Dy2CO5 (C2/c); ML-r²SCAN; formation energy: -3.12 eV atom⁻¹
rhombohedral BaGeF6(11-20) on a trigonal MgCl2(0001) substrate; ML-r²SCAN+rVV10 with HSE06 band edges; VBO (film − the substrate): -1.50 eV
face-centered cubic Au(110)/SnSe(010) (Cmcm); ML-r²SCAN+rVV10 with HSE06 band edges (remark: this method failed a lab check); n-type barrier height: 0.18 eV
glassy Fe65Ti23Ni12 (at.%); ML-r²SCAN (remark: a learned potential made the glass; the modulus is about 15% above a fully relaxed glass's); Young's modulus: 130 GPa
Tl2Sr2O5 (Pnma); ML-r²SCAN; CBM effective mass: 0.34 mₑ
LiHoCdP2 (P3m1), (01-12) surface, from the bulk band edges; ML-HSE (remark: 4f levels left out); E_vac − E_VBM: 4.28 eV
Ta2CeGe2O11 (P1); ML-r²SCAN+rVV10; shear modulus: 60 GPa
HfO2–SiO2–Nb2O5 glass (74.6 mol% HfO2, 17.3 mol% SiO2, 8.1 mol% Nb2O5); ML-r²SCAN+rVV10 (remark: a learned potential made the glass); E_form: -3.45 eV atom⁻¹
4H-SiC with an a-Zr0.5Sc0.5O0.7N0.7 overlayer; ML-r²SCAN with hybrid band edges (remark: a learned potential made the glass; this method failed a lab check); CBO (insulator − the semiconductor): -0.40 eV
Ba2BiVO6 (P21/c), at 300 K; ML-r²SCAN; isotopically pure lattice thermal conductivity: 1.04 W/(m K)
MoY(101) slab (Fd-3m); ML-r²SCAN; vacuum work function: 2.77 eV
GaSc6Se3S2(131) slab (C2/m); ML-r²SCAN+rVV10; surface formation energy: 0.81 J m⁻²
CdMgO2 (Cm), Cl-for-O substitution; ML-r²SCAN with HSE06 band edges (remark: further charges may be stable); (0/1+) thermodynamic transition level above the valence band edge: 2.35 eV
amorphous Nb77Hf23 oxide; ML-r²SCAN+rVV10 (remark: a learned potential made the glass); Young's modulus: 78 GPa
Y6C2OSe3 (C2/m), neutral O vacancy, O-rich; ML-r²SCAN; defect formation energy: 6.26 eV
Sc3Si5/AlGaN2(000-1) interface; ML-r²SCAN with HSE06 band edges (remark: this method failed a lab check); n-type barrier height: 1.24 eV